Q: What does ML-r2SCAN give for a neutral Zn monovacancy (V_Zn) in monoclinic Zn2Pt3Pd2 (C2/m, #12) (Zn-rich conditions)?
A: The defect formation energy is 2.06 eV.

Q: What does ML-r2SCAN give for a neutral O monovacancy (V_O) in trigonal ordered Cs0.5RbK0.5TeO3 (P321, #150) (O-rich conditions)?
A: The defect formation energy is 2.91 eV.